- ScZn2Sn in P42/mmc, (112) surface: ML-DFT (PBEsol) γ_surf 1.11 J/m2
- orthorhombic Rh₂Si₂Se in Pbcn: ML-r²SCAN+rVV10 estimated band gap Eg 0.00 eV
- Nb₃Mo deposited on a-HfSiO₄: ML-r2SCAN meta-GGA (remark: a learned potential made the glass) work of adhesion Wad for rigid separation 2.03 J/m2
- orthorhombic Zr₅FeTcRh in Pmn2₁, V_Zr⁰, Zr-rich conditions: ML-r2SCAN meta-GGA formation energy 2.52 eV
- tetragonal Y₅Ru₄Rh in P4/mmm, (113) facet: ML-RPBE energy of hydrogen adsorption with the revised Perdew–Burke–Ernzerhof (RPBE) functional -0.97 eV
- Zr7Ga4Ge6 in Amm2, (001) surface: ML-r2SCAN meta-GGA γ_surf 1.26 J/m2
- Ga₃Cu deposited on a-ZrO₂: ML-r2SCAN meta-GGA (remark: a learned potential made the glass) work of adhesion Wad for rigid separation 0.73 J/m2
- amorphous Al37Zr31Ga26Ti6 oxide: ML-r²SCAN with HSE06's shift (remark: a learned potential made the glass; this method failed a lab check) estimated Tauc gap 4.67 eV
- tetragonal SrYCu₉AgAu₅ in I4mm: ML-r2SCAN meta-GGA room-temperature resistivity 12.5 micro-ohm cm
- hexagonal CoGaO₃ in P6₃22: ML-HSE06 hybrid DFT estimated band gap Eg 3.89 eV
- orthorhombic GdAgPt₂O₆ in Pmn2₁: ML-r2SCAN meta-GGA enthalpy of formation -1.34 eV atom⁻¹
- AgNbO₃/AgTaO₃ heterostructure, coherently strained to (001)-oriented BaTiO₃: an ML model of a dielectric-dependent hybrid + SOC (remark: this method failed a lab check) barrier height for electrons going from AgNbO₃ to AgTaO₃ 0.77 eV
- Ba₃Ti deposited on a-HfSiO₄, with 2 interfacial O atoms per nm²: ML-r2SCAN meta-GGA (remark: a learned potential made the glass; this method failed a lab check) Φm,eff 3.57 eV
- β-Al₀.₂₅In₀.₅Ga₁.₂₅O₃/β-(Al₀.₃₇₅Ga₀.₆₂₅)₂O₃ heterostructure, coherently strained to (010)-oriented β-Al₀.₂₅Ga₁.₇₅O₃: an ML model of a dielectric-dependent hybrid + SOC (remark: this method failed a lab check) barrier height for electrons going from β-Al₀.₂₅In₀.₅Ga₁.₂₅O₃ to β-Al₀.₇₅Ga₁.₂₅O₃ 1.13 eV
- CuZn(110) on SiO2(101) (α-cristobalite structure): ML-r²SCAN+rVV10 with HSE06 band edges ΦBn 3.99 eV
- Zn0.375Cd0.625Se/In0.875Ga0.125As on Al0.25Ga0.75P(001): ML-HSE06 + SOC (remark: this method failed a lab check) barrier height for holes going from Zn₀.₃₇₅Cd₀.₆₂₅Se to In₀.₈₇₅Ga₀.₁₂₅As -0.98 eV